Estimates, from a fitted model

Columns: ML-estimated maximum zone-centre phonon frequency [meV]; ML-estimated polycrystalline Young's modulus [gigapascals]
NiHSe₂ (P2₁/c) 150 49
Mn₂CdO₄ 83 140
Sb₂Se₂.₄S₀.₆ 34 36
SiNiO₃ 120 200
BaGd3Nb3O13 100 160
HoRu₂B₂ 90 180
Mg₀.₁Ni₀.₃₈Pd₀.₀₂Zn₀.₅Au₂Se₄ 33 47
K2NaIn0.99Y0.01F6 66 55